orthorhombic GaRuO4 [Pnc2, no. 30] by ML-DFT (r2SCAN) → hole effective mass 3.2 m_e
triclinic C15H14O4S [P-1, no. 2] by ML-r2SCAN+rVV10 → hole effective mass 10 m_e
orthorhombic CaPrCrO4 [Cmc2_1, no. 36] by ML-r2SCAN+rVV10, without spin-orbit coupling, averaged at 300 K, over all directions → direction-averaged hole mass 4 m_e
Ba2CaWO6 [Fm-3m] by ML-DFT (r2SCAN) → hole effective mass 2.6 m_e
YSiTe3 [P-1] by ML-r2SCAN+rVV10 → hole effective mass 0.9 m_e
orthorhombic Rb2LaReN4 [Pmn2_1, no. 31] by ML-DFT (r2SCAN) → hole effective mass 4 m_e
orthorhombic Zr(SeO4)2 [Pnma, no. 62] by ML-r2SCAN+rVV10, averaged at 300 K → direction-averaged hole mass 5 m_e
Al5Fe4Bi5O24 [Cm] by ML-hybrid DFT (HSE06) → hole effective mass 3.2 m_e
Ag6Tl2Se3S [C2] by ML-DFT (r2SCAN) → hole effective mass 0.8 m_e
monoclinic Ge14H13N3O2Te [P2_1, no. 4] by ML-r2SCAN+rVV10 → hole effective mass 1.5 m_e
orthorhombic CrSeI [Pmmn, no. 59] by ML-r2SCAN+rVV10 → hole effective mass 0.6 m_e
triclinic Pd(SeF6)2 [P-1, no. 2] by ML-r2SCAN+rVV10 → hole effective mass 13 m_e
KMoOCl4 [P21/c] by ML-r2SCAN+U → hole effective mass 13 m_e
rhombohedral Na4Cr3NpS8 [R-3m, no. 166] by ML-DFT (r2SCAN) → hole effective mass 5 m_e
Pb11Ta4O21 [P-3c1] by ML-r2SCAN+U → hole effective mass 2.4 m_e
orthorhombic CsSrP [Pnma, no. 62] by ML-r2SCAN+rVV10 → hole effective mass 2.5 m_e